Machine-learning estimates for possibly hypothetical materials:

Ti$_3$ScO (Cmcm) was studied in ML-DFT (r2SCAN), where its ρ × λ (best axis) equals 13.1 ×10⁻¹⁶ Ω m².
Within ML-DFT (r2SCAN), Rh$_5$Pt$_6$Zn (Immm) is found to have a ρ × λ (best axis) of 8.0 ×10⁻¹⁶ Ω m².
Within ML-r²SCAN+rVV10, PrAgAs$_2$ (P6$_3$/m) is found to have a ρ × λ (best axis) of 19.1 ×10⁻¹⁶ Ω m².
Within ML-DFT (r2SCAN), TaCuB4 (C2/m) is found to have a ρ × λ (best axis) of 15.5 ×10⁻¹⁶ Ω m².
Within ML-r²SCAN+rVV10, Al$_8$GeAs$_3$Se$_4$ (R-3m) is found to have a ρ × λ (best axis) of 21.8 ×10⁻¹⁶ Ω m².
CaAu$_7$In$_5$ (Imm2) was studied in ML-DFT (r2SCAN), where its ρ × λ (best axis) equals 15.9 ×10⁻¹⁶ Ω m².
Within ML-DFT (r2SCAN), V4SiRe5 (Amm2) is found to have a ρ × λ (best axis) of 11.7 ×10⁻¹⁶ Ω m².
Within ML-DFT (r2SCAN), Y$_3$RuGa$_3$ (C2/m) is found to have a ρ × λ (best axis) of 16.9 ×10⁻¹⁶ Ω m².
ScWRu6 (Cmcm) was studied in ML-DFT (r2SCAN), where its ρ × λ (best axis) equals 6.67 ×10⁻¹⁶ Ω m².
Within ML-DFT (r2SCAN), Rh3Si2 (P2/m) is found to have a ρ × λ (best axis) of 11.7 ×10⁻¹⁶ Ω m².
BaSr$_2$Ag$_4$ (Immm) was studied in ML-DFT (r2SCAN), where its ρ × λ (best axis) equals 19.2 ×10⁻¹⁶ Ω m².
Within ML-DFT (r2SCAN), Y$_2$CoMg (P4/mmm) is found to have a ρ × λ (best axis) of 18.0 ×10⁻¹⁶ Ω m².
Y$_5$PdSe$_4$ (I4/mmm) was studied in ML-r²SCAN+rVV10, where its ρ × λ (best axis) equals 16.4 ×10⁻¹⁶ Ω m².
ScAgZn$_4$ (P6/mmm) was studied in ML-DFT (r2SCAN), where its ρ × λ (best axis) equals 11.1 ×10⁻¹⁶ Ω m².
Within ML-DFT (r2SCAN), Mg$_6$ZrZn$_9$Pt$_3$ (P6/mmm) is found to have a ρ × λ (best axis) of 15.6 ×10⁻¹⁶ Ω m².
Y$_3$PdCu$_2$Ti$_3$ (P-62m) was studied in ML-DFT (r2SCAN), where its ρ × λ (best axis) equals 17.0 ×10⁻¹⁶ Ω m².
Within ML-DFT (r2SCAN), Sr3Cu2In9 (Immm) is found to have a ρ × λ (best axis) of 20.4 ×10⁻¹⁶ Ω m².
Within ML-DFT (r2SCAN), Nb5Ag (Cmmm) is found to have a ρ × λ (best axis) of 7.6 ×10⁻¹⁶ Ω m².
La10Al3Ga2Ag4Ir3 (I4/mcm) was studied in ML-DFT (r2SCAN), where its ρ × λ (best axis) equals 27.2 ×10⁻¹⁶ Ω m².
TaRh$_4$Zn$_2$Ni (P4/mmm) was studied in ML-DFT (r2SCAN), where its ρ × λ (best axis) equals 32.7 ×10⁻¹⁶ Ω m².
In$_6$Sb$_2$Ir$_9$Se$_{10}$ (Cm) was studied in ML-DFT (r2SCAN), where its ρ × λ (best axis) equals 39.5 ×10⁻¹⁶ Ω m².
Within ML-DFT (r2SCAN), In2IrPt2RuSi3Sr2 (P-4m2) is found to have a ρ × λ (best axis) of 16.4 ×10⁻¹⁶ Ω m².
Within ML-DFT (r2SCAN), Ca$_3$NiPb$_{21}$ (Cmcm) is found to have a ρ × λ (best axis) of 19.4 ×10⁻¹⁶ Ω m².
Within ML-DFT (r2SCAN), Ca$_6$Ce$_6$Zn$_5$Ir$_2$Pd$_5$ (P4/nmm) is found to have a ρ × λ (best axis) of 25.1 ×10⁻¹⁶ Ω m².